## HLi₃O₄Po (space group P2₁/m), Po_Li + Li_Po antisite pair, charge: 0
ML-r2SCAN results
energy required to interchange two atoms on nearby lattice sites: 2.87 eV

## BrN₃Rb₂ (space group P4/mbm)
ML-r2SCAN+rVV10 results
electron band mass: 0.71 m_e

## Co₂CsP₂ (space group Cmmm)
ML-r2SCAN results
formation energy from the elements: -0.47 eV per atom

## LaGaO₃/PbHf₀.₅Sn₀.₅O₃ heterojunction, (001) orientation, at the in-plane lattice constant of Ca₀.₅Pb₀.₅HfO₃
an ML model of a dielectric-dependent hybrid + SOC results
remark: this method failed a lab check
conduction-band offset (PbHf₀.₅Sn₀.₅O₃ minus LaGaO₃): -1.30 eV

## Cd₃GeMgO₁₂Ti₃ (space group C2/c), (112̄) facet, from the bulk band edges
ML-HSE06 results
IP: 7.77 eV

## Ga₈HoNi₄ (space group I4/mmm), (213) facet
ML-r2SCAN results
r2SCAN-calculated oxygen adsorption energy ΔE_O: -0.93 eV

## Bi₂Hf₆Sb (space group P6̄2m)
ML-r2SCAN results
bulk modulus K: 117 GPa

## B₃FeHf (space group Cmcm), (112) facet
ML-r2SCAN results
surface energy per unit area: 2.59 J/m2

## amorphous Al₀.₇Nb₀.₃O₁.₈ on a Si substrate
ML-r2SCAN with hybrid band edges results
remark: a learned potential made the glass; this method failed a lab check
conduction-band offset ΔEc (barrier for electrons): 0.69 eV

## As₄GeSr₂ (space group I4̄2d), silicon incorporated on the arsenic sublattice (Si_As), in the growth that favours it most
ML-r2SCAN+rVV10 with HSE06 band edges results
remark: further charges may be stable
formation energy with the Fermi level at midgap: 1.46 eV

## Y6Ni2Ge (space group Immm)
ML-r2SCAN results
electron-phonon resistivity at 300 K: 209 μΩ cm

## glassy Hf–Al–Zr–O (19.4 at.% Hf, 11.3 at.% Al, 4.6 at.% Zr and 64.8 at.% O)
ML-r2SCAN+rVV10 results
remark: a learned potential made the glass
E_form: -3.58 eV per atom